Throughout this document, values are a machine-learned model's estimates of what the named functional would produce, not calculations or measurements. Some random noise has been added.

The surrogate r2SCAN prediction for the segregation energy (minimum dopant energy over interface sites minus its energy within the semiconductor) of a single nitrogen atom replacing Ge at the interface that Ge(100) forms with RhSi (remark: an idealized interface) is -1.91 eV.
According to surrogate HSE06, the binding energy Eb for neutral pair from neutral constituents (positive = bound) for a substitutional Sb impurity at the Si site adjacent to a substitutional Br impurity at the N site in beta-Si3N4 equals 3.9 eV.
We report the surrogate HSE06 attachment energy (one extra neutral interstitial joining a neutral cluster, positive if bound) for a single sodium interstitial trapped by a single Ge3V defect in Si as 2.3 eV.
We report the surrogate r²SCAN+rVV10 relaxed film-substrate work of separation for the Rh(111)/β-YF3-type YF$_3$(010) junction incorporating an amount of oxygen equivalent to 0.15 ML (remark: this method failed a lab check: a work of adhesion's change between two substrates) as 0.6 J/m².
[surrogate HSE06] The binding energy (positive if they attract) (between neutral defects) for Sc on Si's site next to interstitial Ni in diamond cubic Si (Fd-3m) is 1.80 eV.
The table lists the surrogate HSE06 complex binding energy for neutral pair from neutral constituents (positive means attraction) for the Ni interstitial paired with the Li interstitial in 3C-silicon carbide (F-43m) as 1.3 eV.
The value we adopt for the surrogate r2SCAN dopant segregation energy (positive if the dopant prefers the semiconductor interior to every interface site) of a substitutional carbon atom at the interface of Si(110) with an overlayer of NiGe (MnP type) (remark: an idealized interface) is -0.9 eV.
The table lists the surrogate r2SCAN dopant segregation energy for a single carbon atom replacing Si placed at the YGe (CrB type)-on-Si(111) interface (remark: an idealized interface) as -1.0 eV.
For the Li_i defect at the interface of Si(100) with an overlayer of ZrGe (remark: an idealized interface), the surrogate r2SCAN interface segregation energy (referenced to the dopant inside the semiconductor, negative if the best interface site attracts it) is -1.0 eV.
Entry for the vacancy-dopant cluster Sb2SV in diamond cubic Si: surrogate HSE06 total binding energy (energy released on assembling the neutral cluster from isolated neutral defects) = 6.0 eV.
Property: relaxed separation work; system: Cd(0001) deposited over fluorine at 3.7 atoms per nm² on SiC(110) (zinc blende type) (remark: this method failed its lab check); surrogate r²SCAN+rVV10 value: 1.6 J/m².
With surrogate HSE06, the binding energy (positive if they attract) (between neutral defects) for a bismuth–silver defect pair (Bi_Si–Ag_Si) in diamond cubic silicon is 1.3 eV.
The surrogate HSE06 value of the pairing energy (neutral pair from neutral constituents, energy released on pairing) for the Ba_Ga–La_Ga pair in zinc blende GaAs is 1.0 eV.
Surrogate r2SCAN minimum segregation energy (interface minus semiconductor interior, at the most favourable site) for a single nitrogen atom replacing Ge at the interface of Sb on Ge(100) (remark: an idealized interface): -1.52 eV.
Note on the nearest-neighbour configuration of a single bromine atom replacing Se and an extra molybdenum atom on the monolayer in 1L MoSe$_2$: association energy (energy released on pairing, with all species neutral) with surrogate HSE06 is about 2.41 eV.
We consider a single iron interstitial at the plane of contact between La and Si(100) (remark: an idealized interface), for which the surrogate r2SCAN bulk-to-interface segregation energy is -2.03 eV.
Note on the V_Te defect immediately neighbouring a single selenium atom replacing Mo in 1L MoTe$_2$: binding energy (drop in energy from two distant neutral defects to one neutral pair) with surrogate HSE06 is 2.7 eV.
